Output of a DFT surrogate for real and hypothetical materials (not calculations).

Crystal; Functional; Remark; Valence band offset of GaAs0.1875Sb0.8125 with respect to GaAs [eV]
GaAs0.1875Sb0.8125/GaAs on InAs(001); ML-HSE06 with spin–orbit coupling; this method failed a lab check; 0.20